Properties predicted by machine learning for known or invented materials (not first-principles results).

C8H7N9O8 (P-1); ML-r2SCAN+rVV10 (remark: without LO-TO splitting); highest zone-center phonon frequency 3221 cm-1
Ti2Zn (I4/mmm); ML-DFT-r2SCAN (remark: without LO-TO splitting); highest zone-center phonon frequency 274 cm-1
Al2BiYO6 (Pmc2_1); ML-DFT-r2SCAN (remark: without LO-TO splitting); highest zone-center phonon frequency 747 cm-1
Tl2RbI3 (P-3m1); ML-r2SCAN+rVV10 (remark: without LO-TO splitting); highest zone-center phonon frequency 112 cm-1